Rough figures, taken from calculations and perturbed at random

Crystal & Symmetry & Case & Functional & Remark & Result \\
\hline
HfZrO$_{4}$ & Pc & F–H complex (F$_{\mathrm{O}}$–H$_{\mathrm{i}}$), ordered alloy & approximate hybrid DFT (HSE06) & - & E$_{bind}$ for Fermi level at the host's own trapped hole's level (positive if bound) -0.32 eV \\
diamond-cubic Ge & Fd$\bar{3}$m & divacancy (V2) (VGe–VGe) & approximate hybrid DFT (HSE06) & - & E$_{bind}$ for V$_{\mathrm{Ge}}$′′ + V$_{\mathrm{Ge}}$′′ -> (V$_{\mathrm{Ge}}$-V$_{\mathrm{Ge}}$)′′′′ (positive if bound) 0.62 eV \\
4H-SiC & P63mc & Ti on Si's site next to interstitial H & approximate hybrid DFT (HSE06) & - & E$_{bind}$ for Ti$_{\mathrm{Si}}^{×}$ + H$_{\mathrm{i}}$′ -> (Ti$_{\mathrm{Si}}$-H$_{\mathrm{i}}$)′ (positive if bound) 1.12 eV \\
monoclinic HfO2 & P21/c & Nb on Hf's site next to Sr on Hf's site & approximate hybrid DFT (HSE06) & - & E$_{bind}$ for Nb$_{\mathrm{Hf}}$′ + Sr$_{\mathrm{Hf}}$′′ -> (Nb$_{\mathrm{Hf}}$-Sr$_{\mathrm{Hf}}$)′′′ (positive if bound) -0.84 eV \\
2H-MoS$_{2}$ & P6$_{3}$/mmc & molybdenum–sulfur divacancy (VMo–VS) & approximate hybrid DFT (HSE06) & - & E$_{bind}$ for V$_{\mathrm{Mo}}$′ + V$_{\mathrm{S}}$′ -> (V$_{\mathrm{Mo}}$-V$_{\mathrm{S}}$)′′ (positive if bound) 1.92 eV \\
α-quartz SiO2 & P3221 & S on O's site next to interstitial Li & approximate hybrid DFT (HSE06) & S_O–Li_i(+1) is lower with its parts further apart; S_O(+2) may not be converged; the host may rearrange around S_O(+2) & E$_{bind}$ for Fermi energy at the valence band edge (positive if bound) -1.91 eV \\
beta-Si3N4 & P63/m & Al on Si's site next to Al on Si's site & approximate hybrid DFT (HSE06) & - & E$_{bind}$ for neutral pair from neutral constituents (positive if bound) -0.38 eV \\
α-Al$_{2}$O$_{3}$ & - & Ge–Zn complex (GeAl–ZnAl) & approximate hybrid DFT (HSE06) & - & E$_{bind}$ for Ge$_{\mathrm{Al}}^{•}$ + Zn$_{\mathrm{Al}}^{•}$ -> (Ge$_{\mathrm{Al}}$-Zn$_{\mathrm{Al}}$)$^{••}$ (positive if bound) -0.71 eV \\